# Output of a DFT surrogate for known or invented materials (not simulated directly)

Li₄SbBiSe₄ in #11 was studied in ML-r²SCAN, where its electronic permittivity by r2SCAN equals 9.

Y₃GaO₆ in #36 was studied in ML-r²SCAN, where its electronic permittivity equals 3.9.

CaSn₂O₃ in #62 was studied in ML-r²SCAN and r²SCAN+rVV10, where its electronic permittivity equals 5.6.

BeWSiO₆ in #149 was studied in ML-r²SCAN, where its electronic permittivity equals 5.0.

Within ML-r²SCAN, La(BiO3)(TeO3) in P-1 is found to have an electronic permittivity by r2SCAN of 4.3.

GeSi₈C₉ in #185 was studied in ML-r²SCAN, where its electronic permittivity equals 6.7.

LiRa₂IO₆ in #225 was studied in ML-r²SCAN, where its electronic permittivity by r2SCAN equals 3.7.

Within ML-r²SCAN, ordered Zr₀.₇₅Ti₀.₂₅O₂ in #121 is found to have an electronic permittivity by r2SCAN of 5.2.

Within ML-r²SCAN and HSE06, Zn₃Fe₃N₅ in #2 is found to have an electronic permittivity of 9.

AgMgGe₂O₆ in #187 was studied in ML-r²SCAN and PBEsol+U, where its electronic permittivity equals 5.9.

Within ML-r²SCAN, FeHf₇Zr₈O₃₂ in #121 is found to have an electronic permittivity of 5.5.

β-beryllium hydroxide was studied in ML-HSE06, where its electronic permittivity equals 2.4.

Cs₇Be₈TlV₈S₂₄ in #20 was studied in ML-r²SCAN, where its electronic permittivity by r2SCAN equals 5.4.

Within ML-r²SCAN and r²SCAN+rVV10, SrGa2Te2S2 in P4/nbm is found to have an electronic permittivity of 6.5.

Bi₃SbTeSe₇ in #111 was studied in ML-r²SCAN, where its electronic permittivity by r2SCAN equals 17.

Within ML-r²SCAN, Ca2TeSe in R3m is found to have an electronic permittivity by r2SCAN of 3.9.